# Output of a DFT surrogate for real and hypothetical materials (not simulated directly)

[ML-r2SCAN] Fe3Au on amorphous ZrO2 (remark: a learned potential made the glass): unrelaxed W_sep = 1.18 J m-2
[ML-r²SCAN and r²SCAN+rVV10] Bi3Hg2LaSb2S11 (space group R3m): static dielectric constant = 43.6
[ML-r²SCAN+rVV10] Hf3Te (space group I-4): estimated band gap = 0.00 eV
[ML-r2SCAN] Pt (space group Fm-3m), dilute Ag solute: solution energy relative to the elemental solute = 0.06 eV
[ML-r²SCAN+rVV10] (1 0 1)-oriented MgSr2Se3 surface (space group Pnma), from the bulk band edges: ionisation energy = 4.70 eV
[ML-DD-RSH-CAM] alpha-Li2O, Pr_Li (remark: further charges may be stable; 4f levels left out): donor level (0/+1) above E_v = 7.13 eV
[ML-r2SCAN] (01-15)-oriented Ir4BiFe3Zn2O17 surface (space group R-3m): surface energy = 1.29 J m-2
[ML-r²SCAN on a learned potential's paths] Co3Mg (space group Pm-3n), Co migration by the interstitial mechanism, path: the easiest: migration barrier E_m = 0.27 eV
[ML-r2SCAN] Ta (space group Im-3m), dilute Sb solute: solution energy relative to the elemental solute = -0.46 eV
[ML-r²SCAN+rVV10] ML ZrNCl contacted by VN(100): unrelaxed work of adhesion = 0.54 J m-2
[ML-r²SCAN+rVV10] USc2Na3Te6 (space group C2/m): estimated band gap = 0.28 eV
[ML-r2SCAN] Ta2AuAl (space group Pmmm): plasma energy ħω_p = 5.41 eV
[ML-HSE06 + spin-orbit coupling] Hg0.25Zn0.5625Cd0.1875Se0.4375Te0.5625–In0.4375Al0.4375Ga0.125As heterointerface on a (001) GaAs substrate (remark: this method failed a lab check): conduction band offset E_c(In0.4375Al0.4375Ga0.125As) − E_c(Hg0.25Zn0.5625Cd0.1875Se0.4375Te0.5625) = 0.22 eV
[ML-r²SCAN+rVV10] LaTlLiTe4 (space group P4/nmm): formation energy from the elements = -0.99 eV atom⁻¹
[ML-r²SCAN with HSE06 band edges] Hg2Ge2AsP3 (space group C2), La_Hg, under the most favorable growth conditions for the defect (remark: further charges may be stable): defect formation energy E^f for a mid-gap Fermi level = 1.91 eV
[ML-r2SCAN] amorphous Co77Hf23 (remark: a learned potential made the glass; the modulus is about 15% above a fully relaxed glass's): Young's modulus = 144 GPa
[ML-r2SCAN] a-Ta2O5–Al2O3 (88 mol% Ta2O5, 12 mol% Al2O3) (remark: a learned potential made the glass): static dielectric constant ε_0 = 16.6
[ML-r2SCAN] Ba7SnN6 (space group Pbcn), (112) surface, from the bulk band edges: ionisation energy = 1.90 eV
[ML-r²SCAN on a learned potential's paths] Sc2ISi3 (space group C2221), interstitial silicon (Si_i) diffusion, path: the easiest: migration barrier E_m = 0.65 eV
[ML-r²SCAN+rVV10] amorphous Hf68Mg18Al14 oxide (remark: a learned potential made the glass): Young's modulus = 149 GPa
[ML-r2SCAN] PdYb2As2 (space group P63/mmc): K_0 = 77 GPa
[ML-r²SCAN+rVV10] HgK2Rb2Sb2 (space group R-3m) (remark: without LO-TO splitting): maximum zone-center phonon frequency (no LO-TO splitting) = 189 cm⁻¹
[ML-HSE06] a-Si0.59La0.29Sr0.12O1.24N0.33 (remark: a learned potential made the glass): estimated E_g including tail states = 4.50 eV
[ML-r²SCAN with HSE06 band edges] NaErS2 (space group R-3m), O on S's site, in the growth that favours it most (remark: further charges may be stable): defect formation energy E^f for a mid-gap Fermi level = 0.82 eV
[ML-r²SCAN and r²SCAN+rVV10] AuNaS2 (space group Pnnm): static dielectric constant = 9.8
[ML-HSE06] a-Ga8Ge38As18Se36 (at.%) (remark: a learned potential made the glass): estimated bandgap without tail states = 1.73 eV
[ML-r²SCAN on a learned potential's paths] Zn2Y (space group Cmcm), interstitial zinc (Zn_i) diffusion, path: the easiest: migration barrier E_m = 0.21 eV
[ML-HSE06 + spin-orbit coupling] Zn0.75Mg0.25Se/In0.9375Ga0.0625As0.125P0.875 on In0.8125Al0.1875As(001) (remark: this method failed a lab check): conduction band offset E_c(In0.9375Ga0.0625As0.125P0.875) − E_c(Zn0.75Mg0.25Se) = -0.45 eV
[ML-HSE06] Sn2Ca3S7 (space group Pbam): high-frequency dielectric constant = 6.04
[ML-r²SCAN with HSE06's shift] a-Ag20Si11Se35S34 (at.%) (remark: a learned potential made the glass; this method failed a lab check): estimated optical band gap E_g from the Tauc plot = 1.06 eV
[ML-r2SCAN] AgZrO5As (space group R3m): average electron effective mass = 0.48 mₑ
[ML-PBEsol + spin-orbit coupling] ScSb (space group Fm-3m): ρ(300 K) = 17.1 μΩ cm